Compound  Space group  Method  Mean linear thermal expansion at 300 K by r2SCAN [10⁻⁶/K]
Al3Co2Ga3  P63/mcm  ML-r²SCAN, quasi-harmonic to first order  13